{"compound": "non-crystalline strontium silicon tantalum oxynitride (Sr0.64Si0.3Ta0.06O0.784N0.404)", "method": "ML-HSE06", "remark": "a learned potential made the glass", "predicted gap with tail states [eV]": 3.15}
{"compound": "non-crystalline Ga–Ge–Se–S (20 at.% Ga, 19 at.% Ge, 6 at.% Se and 55 at.% S)", "method": "ML-HSE06", "remark": "a learned potential made the glass", "predicted gap without tail states [eV]": 2.81}
{"compound": "non-crystalline Si–Sb–Se (9 at.% Si, 5 at.% Sb and 86 at.% Se)", "method": "ML-r2SCAN+D3", "remark": "a learned potential made the glass", "predicted gap without tail states [eV]": 1.60}
{"compound": "non-crystalline Ge–Si–Se (27 at.% Ge, 29 at.% Si and 44 at.% Se)", "method": "ML-HSE06", "remark": "a learned potential made the glass", "predicted gap without tail states [eV]": 1.95}
{"compound": "amorphous Al80La18Sb2 oxide", "method": "ML-r2SCAN", "remark": "a learned potential made the glass", "predicted gap with tail states [eV]": 4.01}
{"compound": "non-crystalline As–S (18 at.% As and 82 at.% S)", "method": "ML-HSE06", "remark": "a learned potential made the glass", "predicted gap without tail states [eV]": 2.96}
{"compound": "amorphous Sb35Si16Se49", "method": "ML-r2SCAN+D3", "remark": "a learned potential made the glass", "predicted gap without tail states [eV]": 1.47}
{"compound": "amorphous As50Ta29Mg21 oxide", "method": "ML-HSE06", "remark": "a learned potential made the glass", "predicted gap with tail states [eV]": 4.67}
{"compound": "non-crystalline silicon aluminum scandium yttrium oxynitride (Si0.39Al0.29Sc0.29Y0.03O1.15N0.363)", "method": "ML-r2SCAN", "remark": "a learned potential made the glass", "predicted gap with tail states [eV]": 3.29}
{"compound": "amorphous Si61Al20Ba19 oxide", "method": "ML-r2SCAN", "remark": "a learned potential made the glass", "predicted gap with tail states [eV]": 4.32}
{"compound": "non-crystalline Ge–Sb–Te–Se (15 at.% Ge, 5 at.% Sb, 66 at.% Te and 14 at.% Se)", "method": "ML-r2SCAN+D3", "remark": "a learned potential made the glass", "predicted gap without tail states [eV]": 1.01}
{"compound": "amorphous Si53Ta37Sr10 oxynitride with 30% N", "method": "ML-r2SCAN", "remark": "a learned potential made the glass", "predicted gap with tail states [eV]": 2.63}
{"compound": "amorphous Al64Si28Mg8 oxide", "method": "ML-HSE06", "remark": "a learned potential made the glass", "predicted gap with tail states [eV]": 5.39}
{"compound": "non-crystalline Ge–Si–Sb–S (32 at.% Ge, 31 at.% Si, 11 at.% Sb and 26 at.% S)", "method": "ML-r2SCAN+D3", "remark": "a learned potential made the glass", "predicted gap without tail states [eV]": 1.38}
{"compound": "non-crystalline silicon magnesium scandium oxynitride (Si0.88Mg0.09Sc0.03O1.624N0.18)", "method": "ML-HSE06", "remark": "a learned potential made the glass", "predicted gap with tail states [eV]": 4.98}
{"compound": "non-crystalline Al0.58Si0.26Mg0.16Ox", "method": "ML-HSE06", "remark": "a learned potential made the glass", "predicted gap with tail states [eV]": 5.30}